Estimated by a model fitted to DFT

{"formula": "CdTe(110) covered by Cu2SiSe3(010)", "xc": "ML-r2SCAN+rVV10", "work of separation [J/m²]": 0.3}
{"formula": "PdTe(10-11) covered by Ni3Si(100)", "xc": "ML-r2SCAN+rVV10", "work of separation [J/m²]": 2.9}
{"formula": "SrHg(110) covered by Re(0001)", "xc": "ML-r2SCAN+rVV10", "work of separation [J/m²]": 2.3}
{"formula": "Pm-3m HfRu(100) on F-43m AlAs(110)", "xc": "ML-r2SCAN+rVV10", "remark": "this method failed a lab check: work of separation", "work of separation [J/m²]": 3.1}